formula  functional  remark  static relative permittivity εr
amorphous Ta₀.₅₁B₀.₃₃C₀.₀₆H₀.₁ (density 2.497 g/cm³)  ML-r2SCAN  a learned potential made the glass  16.8
amorphous Te₀.₃₉In₀.₃₄Zn₀.₂₇O₁.₅₆  ML-r2SCAN  a learned potential made the glass  16.2
amorphous AlLaOxNy (Al:La = 64:36, O:N = 83:17)  ML-r2SCAN  a learned potential made the glass  15.5
amorphous Al₀.₅₄Hf₀.₃₈Ti₀.₀₈O₁.₇₃  ML-r2SCAN  a learned potential made the glass  13.9
amorphous Sb₀.₄₂Se₀.₄₁S₀.₁₇  ML-r2SCAN  a learned potential made the glass  27.6
amorphous Ta60Al29Ti11 oxide  ML-r2SCAN  a learned potential made the glass  15.2
amorphous Bi₀.₂₁Ga₀.₁₅Te₀.₆₄  ML-r2SCAN  a learned potential made the glass  29.1
amorphous La₀.₇₃Ti₀.₂₇O₁.₆₃₅  ML-r2SCAN  a learned potential made the glass  24.8